# Properties predicted by machine learning for materials that may not exist

Q: What does ML-r2SCAN+rVV10 with HSE06 band edges give for ML InSe contacted by Ta2Se (remark: this method failed a lab check)?
A: The n-type Schottky barrier is 0.06 eV.

Q: What does ML-r2SCAN+rVV10 with HSE06 band edges give for ML WSSe (S side down) contacted by Au(111) (remark: this method failed a lab check)?
A: The n-type Schottky barrier is 0.62 eV.

Task: estimate the ML-r2SCAN+rVV10 with HSE06 band edges result for monolayer GeS on Rh(100) (remark: this method failed a lab check).
Answer: n-type Schottky barrier 0.76 eV

Task: estimate the ML-r2SCAN+rVV10 with HSE06 band edges result for ML GaTe contacted by NiAl(110) (remark: this method failed a lab check).
Answer: n-type Schottky barrier 0.57 eV